Values estimated by a neural network (not simulated directly):

At the ML-r2SCAN with HSE06 band edges level, the O self-interstitial in rhombohedral Ba₈Sb₁₀O₂₇ in No. 146 (remark: further charges may be stable) shows an acceptor level (0/-) above Ev of 1.05 eV.
At the ML-HSE level, O-site C in tetragonal MgY₂O₄ in No. 91 (remark: further charges may be stable) shows an acceptor level (0/-) above Ev of 3.43 eV.